Surrogate-model predictions

compound; symmetry; case; method; remark; result
wurtzite zinc oxide; -; C–Be defect pair (C(O)–Be(i)); ML-estimated hybrid DFT (HSE06); shallow levels aren't counted; transition level below conduction band (+2/+1) 1.96 eV
periclase (magnesium oxide); -; La–Mn defect pair (La(Mg)–Mn(i)); ML-estimated hybrid DFT (HSE06); shallow levels aren't counted; transition level above valence band (+3/+2) 2.59 eV
zinc blende ZnTe; -; diffusion of interstitial Mo, q=+1; ML-estimated hybrid DFT (HSE06); -; migration barrier 1.15 eV
β-gallium oxide; -; diffusion of interstitial Pd, q=+3; surrogate hybrid DFT (HSE06); -; migration barrier 1.01 eV
baddeleyite-type hafnium oxide; -; Li–O defect pair (Li(i)–O(i)); ML-hybrid DFT (HSE06); -; binding energy (positive if they attract) (Li_i(+1) + O_i(+1) → Li_i–O_i(+2)) -0.06 eV
rutile GeO2; P42/mnm; vacancy of Ge next to interstitial Co; estimated hybrid DFT (HSE06); -; binding energy (positive if they attract) (v_Ge(-1) + Co_i(+2) → v_Ge–Co_i(+1)) 4.21 eV
zinc blende ZnS; -; diffusion of interstitial F, q=-1; ML-predicted DFT (r2SCAN); -; migration barrier 1.2 eV
TiN; Fm-3m; P migration by the vacancy mechanism, rock-salt, on Ti's site, paired with a vacancy of Ti; ML-predicted DFT (r2SCAN); -; migration barrier 3.5 eV